Estimates for ideal, clean interfaces

WC-type zirconium monotelluride (10-10) on top of cubic TiPtGe (100) by ML-r2SCAN+rVV10 (remark: this method failed a lab check: work of separation) -> work of separation 1.24 J/m²
ruthenium aluminide (110) on top of TiSi-terminated pentatitanium trisilicide (0001) by ML-r2SCAN+rVV10 (remark: this method has passed no lab check, and failed one on pairs that react) -> work of separation 4.21 J/m²
cubic Mo$_{3}$Ge (100) on top of tetragonal pentatungsten trisilicide (100) by ML-r2SCAN+rVV10 -> work of separation 3.93 J/m²
monoclinic Pd$_{7}$Se$_{2}$ (10-1) on top of antifluorite potassium sulfide (110) by ML-r2SCAN+rVV10 (remark: this method failed a lab check: work of separation) -> work of separation 1.09 J/m²
tetragonal barium titanate (100) on top of tetragonal silver aluminum sulfide (101) by ML-r2SCAN+rVV10 -> work of separation 1.38 J/m²
cubic ZrIr$_{3}$ (110) on top of tetragonal strontium orthotitanate (001) by ML-r2SCAN+rVV10 (remark: this method failed a lab check: work of separation) -> work of separation 1.92 J/m²
Pm-3m MgAg(111) on Cmcm Nb2B3(111) by ML-r2SCAN+rVV10 -> work of separation 2.4 J/m²
hexagonal chromium aluminum carbide (0001) on top of rhombohedral yttrium oxyfluoride (01-12) by ML-r2SCAN+rVV10 (remark: this method failed a lab check: work of separation) -> work of separation 1.45 J/m²
tetragonal diiron boride (001) on top of tetragonal Nb$_{3}$Si (100) by ML-r2SCAN+rVV10 -> work of separation 4.56 J/m²
Pnma CaSnO3(010) on Fd-3m ZnAl2O4(110) by ML-r2SCAN+rVV10 -> work of separation 1.58 J/m²
tetragonal zirconium dihydride (101) on top of tetragonal SmSF (001) by ML-r2SCAN+rVV10 (remark: this method failed a lab check: work of separation) -> work of separation 1.37 J/m²
hexagonal SrAg$_{5}$ (0001) on top of tetragonal Cu$_{2}$HgGeS$_{4}$ (103) by ML-r2SCAN+rVV10 (remark: this method failed a lab check: work of separation) -> work of separation 1.46 J/m²
cubic ZrRh$_{3}$ (111) on top of hexagonal AuSn (0001) by ML-r2SCAN+rVV10 -> work of separation 3.17 J/m²
orthorhombic Sr$_{3}$As$_{4}$ (010) on top of wurtz-stannite Cu$_{2}$MgSiS$_{4}$ (010) by ML-r2SCAN+rVV10 -> work of separation 0.59 J/m²
cubic lanthanum dihydride (111) on top of tetragonal Nb$_{4}$O$_{5}$ (101) by ML-r2SCAN+rVV10 -> work of separation 2.13 J/m²
monoclinic Ti$_{8}$Se$_{3}$ (001) on top of cubic FeCo (110) by ML-r2SCAN+rVV10 -> work of separation 3.69 J/m²